# Machine-learning estimates for possibly hypothetical materials (not calculations)

Q: What does ML-r2SCAN meta-GGA give for BaCrGaC2 (space group R-3m, #166)?
A: The heat of formation is -0.03 eV/atom.

Q: What does an ML model of a dielectric-dependent hybrid + spin-orbit coupling give for β-In0.25Ga1.75O3/β-AlIn0.5Ga0.5O3 on β-Al0.75In0.5Ga0.75O3(010) (remark: this method failed a lab check)?
A: The ΔEc (β-AlIn0.5Ga0.5O3 relative to β-In0.25Ga1.75O3) is 0.30 eV.